Estimates, from a fitted model

# ML-estimated C12 [GPa]; ML-estimated Debye temperature [K]; ML-estimated highest zone-center phonon frequency [cm⁻¹]; ML-estimated room-temperature thermal conductivity [W m⁻¹ K⁻¹]; ML-estimated polycrystalline Young's modulus [gigapascals]
Sn0.05Ag0.95 | 80 216 166 128 80
Ru0.9Co0.1O2 | 150 545 739 14.6 250
HoInTm | 47 196 163 10.8 75
RbPd2Pb2F9 | 39 214 530 1.00 45
SnAl2O4 | 52 429 885 3.98 110
Nb0.7Mo0.3 (Im-3m) | 140 321 258 65 150
Al0.8Co1.896Fe4.424W0.88 | 140 402 347 18.5 220
Co2O3 | 160 619 675 17.2 290
Sr3SeO5 | 45 339 748 1.80 90
CsCdH3 | 12 179 1286 1.48 27
Nb0.4Mn2.6 (P63/mmc) | 53 429 319 9.3 200
V0.9Cr0.1 | 120 408 299 24.7 120
Ni2Pd | 150 372 271 110 180
HgH | 23 113 1036 9.6 21
NaTaH6 | 19 338 1965 5.1 48
Sn(WO4)2 | 63 311 1050 4.47 80
LiCu3 | 76 329 360 191 100
Nb2Br | 71 247 272 8.3 90
Ca3(BS3)As | 26 344 884 2.24 70
Ni3.04Al0.88Ta0.056Nb0.024 | 150 463 335 21.0 220
Al0.98Er2Ga0.02 | 43 232 243 5.3 80
Al0.8Co6.32W0.836Ti0.044 (Pm-3m) | 170 453 307 21.4 260
Ti0.32V0.68 | 110 296 303 16.0 80